Approximate values: calculated results with some random noise added.

The approximate HSE06 value of the binding energy (positive if they attract) (between neutral defects) for the N_O–H_i center in anatase titania (#141) is about 2.3 eV.
As for the C_O–Si_Hf center in m-hafnium dioxide, the binding energy (positive if they attract) (C_O(+2) + Si_Hf(0) → C_O–Si_Hf(+2)) with approximate HSE06 comes out at about 3.59 eV.
We report the approximate r2SCAN transition level above valence band (+2/0) for the W_Hf–O_i center in monoclinic HfZrO4 (HZO) (#7, an ordered alloy) as 0.80 eV.
For a system consisting of the Ca_Al–Li_Al center in AlN (aluminum nitride), the approximate HSE06 binding energy (positive if they attract) (between neutral defects) is about 0.5 eV.
The electron barrier from the lower sheet into the upper that approximate r2SCAN+rVV10 with HSE06 band edges assigns to the 2D heterostructure PtTe2/WTeS is about 0.29 eV.
The approximate PBE0 value of the binding energy (positive if they attract) (Be_B(0) + C_N(0) → Be_B–C_N(0)) for the Be_B–C_N center in h-boron nitride is about 0.34 eV.
With the approximate HSE06 functional, the migration barrier (in all three dimensions) for Br hopping between interstitial positions in ZnTe (zinc telluride) (1+ charge state) (remark: The final single points moved r2SCAN's barrier by -0.15 eV, so it depends on the k-points, or on which electronic state a run finds) works out to about 0.34 eV.
For Pt-vacancy-assisted migration of Pt-site Pd in Pt (platinum), the solute-vacancy binding energy (positive if they attract) at the approximate r2SCAN level of theory is about -0.01 eV.
Result for substitutional Be on Ge or Si sites at the Si0.5Ge0.5/Si(111) interface (0.65×10¹⁴ per cm²) (remark: the alloy is an ordered stand-in), approximate r2SCAN level, segregation energy (from the interior of Si): -0.57 eV.
